Estimates, from a fitted model

Columns: ML-estimated energy gap [electron volts]; ML-estimated Debye temperature Θ_D [K]; ML-estimated maximum zone-centre phonon frequency [cm-1]; ML-estimated volume per atom [Å³ per atom]
Y$_{2}$Te$_{3}$ is 1.15 207 180 33.5
Sr3SnSb2Se8 is 0.92 200 230 28.2
Sb$_{5}$VO$_{10}$ is 2.44 282 820 15.33
ZnTl$_{2}$K$_{2}$Ge$_{2}$Te$_{9}$ is 0.94 135 250 33.9
RbNdFe2Te3Se2 is 0.45 181 250 28.5
Yb$_{2}$Mg$_{0.9}$Zn$_{0.1}$S$_{4}$ is 2.63 268 360 23.3
La$_{2}$CoSe$_{2}$O$_{2}$ is 1.52 272 500 19.27
AlCuSeBrCl4 is 2.64 161 460 26.9
La$_{0.05}$Nd$_{0.95}$MnAsO is 0.94 286 420 18.45
TlHoF$_{4}$ is 5.72 231 410 16.37
Cs4In4GeSe12 is 2.16 142 290 33.5
Cu1.03Ag0.97ZnGeTe4 [I-4] is 0.70 202 220 28.1
Cs$_{2}$SI$_{6}$ is 1.59 105 250 42.0
Bi$_{5}$SrKO$_{9}$ is 2.80 215 650 18.04
TaEu$_{3}$B$_{2}$O$_{10}$ is 3.09 429 1100 11.79
Bi$_{3}$FO$_{4}$ is 2.95 213 620 16.51
Co$_{0.99}$Ba$_{0.01}$CeO$_{3}$ is 1.83 408 600 11.89
Na$_{0.16}$Li$_{1.84}$S is 4.29 538 430 15.84
NbB$_{3}$O$_{7}$ is 4.39 577 1500 11.16
ZrGd$_{4}$S$_{4}$O$_{4}$ is 2.28 342 540 17.65
TlGeAuS$_{3}$ is 2.06 150 410 24.1
Cu$_{2}$SbN$_{3}$ [No. 186] is 0.92 400 760 12.49
LiPS2 is 2.25 301 550 18.93
Cu2GeS2.03Se0.97 is 1.45 294 390 19.52